Machine-learning estimates, not calculations

{"formula": "FePd(101) [P4/mmm]/BaAl2O4(0001) [P6322] junction", "xc": "ML-estimated r2SCAN+rVV10", "remark": "this method failed a lab check: work of separation", "ideal work of separation (W_sep) [J/m²]": 1.7}
{"formula": "R-3m Ti8C5(01-15) on Fm-3m GeTe(110)", "xc": "ML-estimated r2SCAN+rVV10", "remark": "this method failed a lab check: work of separation", "ideal work of separation (W_sep) [J/m²]": 2.2}
{"formula": "Ir2P(110) [Fm-3m]/Sr3Sn2O7(100) [Cmcm] junction", "xc": "ML-estimated r2SCAN+rVV10", "remark": "this method failed a lab check: work of separation", "ideal work of separation (W_sep) [J/m²]": 0.9}
{"formula": "TiTc(111) [Pm-3m]/SrAg5(10-10) [P6/mmm] junction", "xc": "ML-estimated r2SCAN+rVV10", "ideal work of separation (W_sep) [J/m²]": 2.6}